All values below are estimates from a machine-learned model of what the named method would give, not calculations or measurements. Some random noise has been added.

The predicted binding energy E$_{b}$ (energy cost of separating the pair) for neutral defects for substitutional Bi on the Ga site paired with interstitial Mn (Bi$_\text{Ga}$–Mn$_\text{i}$) in CuAu-I ordered In$_{0.5}$Ga$_{0.5}$As (long-range-ordered alloy), using estimated HSE06, is 0.9 eV.
The table lists the estimated HSE06 pair binding energy for an added palladium atom on top of the layer and oxygen at a site normally held by Se side by side in monolayer MoSe2 (remark: all defects neutral) as 0.7 eV.
The association energy for neutral defects (positive means attraction) obtained with estimated HSE06 for an oxygen monovacancy paired with a zirconium substitutional on magnesium (VO–ZrMg) in MgO is about 1.40 eV.
For a nearest-neighbor Bi_In–Li_i pair in zinc-blende indium phosphide, the estimated HSE06 binding energy (positive if they attract) (between neutral defects) is 0.4 eV.
The estimated HSE06 number for the binding energy (positive if they attract) (between neutral defects) of Mo_i–H_O in C-type Y2O3 is 2.8 eV.
If you need the binding energy (positive if they attract) (between neutral defects) for As on In's site next to Ta on In's site in zinc-blende InP (F-43m), estimated HSE06 gives about 1.1 eV.
With estimated HSE06, the association energy for neutral pair from neutral constituents (energy cost of separating the pair) for Ga on Sc's site next to Nb on Sc's site in cubic Sc2O3 (Ia-3) is 0.5 eV.
For the E$_{bind}$ (> 0 is attractive) for neutral defects of the Pd$_{\mathrm{i}}$-Ti$_{\mathrm{i}}$ associate in wurtzite beryllium oxide, estimated HSE06 yields 1.7 eV.
Entry for Zr on Ga's site next to interstitial O in zinc-blende GaP (F-43m): estimated HSE06 binding energy (positive if they attract) (between neutral defects) = 2.1 eV.
With the estimated HSE06 functional, the binding energy (neutral defects, isolated defects minus complex) for a defect pair of the B interstitial and the Zn interstitial in GaN works out to about 1.2 eV.
[estimated HSE06] The E_bind for neutral defects (> 0 is attractive) for the Ti_i–Ti_i pair in C-type Y2O3 is about 0.6 eV.
Using estimated HSE06, we find that the complex binding energy (neutral pair from neutral constituents, isolated defects minus complex) for the (Al_i–Mn_Al) defect complex in wurtzite aluminum nitride is 1.5 eV.
In the case of a pair made of substitutional Se on the O site and substitutional Sb on the Ti site in anatase TiO₂ (I4₁/amd), the Eb (neutral defects, positive = bound) from estimated HSE06 is about -0.1 eV.
This section concerns Ge on Ga's site next to Hf on Ga's site in β-Ga2O3 (C2/m), whose binding energy (positive if they attract) (between neutral defects) in estimated HSE06 is about 0.5 eV.
